{"formula": "bismuth monoselenide", "sg": "P-3m1, No. 164", "xc": "ML-vdW-DF-cx", "formation energy per atom [eV atom⁻¹]": -0.29}
{"formula": "BCr2Te3", "sg": "P21/m", "xc": "ML-r²SCAN+rVV10", "formation energy per atom [eV atom⁻¹]": -0.22}
{"formula": "Ho2In5", "sg": "Ibam, No. 72", "xc": "ML-r2SCAN", "formation energy per atom [eV atom⁻¹]": -0.48}
{"formula": "Sr5Cr2N6", "sg": "C2/c, No. 15", "xc": "ML-r2SCAN", "formation energy per atom [eV atom⁻¹]": -1.00}
{"formula": "SrNi10P6", "sg": "Pnma, No. 62", "xc": "ML-r2SCAN", "formation energy per atom [eV atom⁻¹]": -0.65}
{"formula": "Au3Al2", "sg": "I4/mmm, No. 139", "xc": "ML-r2SCAN", "formation energy per atom [eV atom⁻¹]": -0.31}
{"formula": "MgIn2SnP4", "sg": "I-4", "xc": "ML-HSE06", "formation energy per atom [eV atom⁻¹]": -0.34}
{"formula": "AgBi2Te3Pd4", "sg": "Cmmm, No. 65", "xc": "ML-r²SCAN+rVV10", "formation energy per atom [eV atom⁻¹]": -0.25}
{"formula": "Nb4ReAl3", "sg": "I4/mcm, No. 140", "xc": "ML-r2SCAN", "formation energy per atom [eV atom⁻¹]": -0.36}
{"formula": "Li11AgZr4Nb4W8O48", "sg": "P1, No. 1", "xc": "ML-r²SCANh", "formation energy per atom [eV atom⁻¹]": -2.66}
{"formula": "SrYAgS3", "sg": "Cmcm, No. 63", "xc": "ML-r2SCAN", "formation energy per atom [eV atom⁻¹]": -1.85}
{"formula": "Mg8InGa2AgSe2", "sg": "P2/m", "xc": "ML-r2SCAN", "formation energy per atom [eV atom⁻¹]": -0.46}